Estimates, from a fitted model

Columns: ML-estimated compression modulus [GPa]; ML-estimated formation energy [eV/atom]; ML-estimated temperature of fusion [K]; ML-estimated volume per atom [Å³]; ML-estimated Debye temperature [K]
Ir₂Si₃ | 207 -0.60 1752 14.32 360
Zr₂.₈₆N₃.₅O₀.₅ | 220 -2.0 2647 11.66 570
W₀.₀₁Cr₀.₉₉B₂ | 237 -0.41 2437 7.78 920
Cs0.96Rh0.04 | 2.24 -0.05 316 102.7 43
GeIr₂N₄ | 258 0.15 1514 10.79 440
CaO₉Sb₂Sr₃ | 121 -2.7 2213 14.09 450
LaO₃Sn | 114 -2.8 1769 15.18 350
GdH₇Zn₂ | 52 -0.26 769 9.61 370
FeNZr₂ | 159 -1.0 1983 15.04 420
GaBrO | 28.9 -1.7 998 20.9 230
HfB4 (P4/mbm) | 251 -0.61 3061 8.87 710
Ca2Mg4Al3Sb7 | 42.8 -0.54 1174 27.3 250
MoNbTa | 226 -0.12 2570 17.21 310
TbLuS | 77 -1.5 2000 23.8 250
Ag₃BrNi₂O₃ | 92 -0.71 1243 14.29 220
ZnFe2Se3 (Pnma) | 41.4 -0.51 1285 21.4 220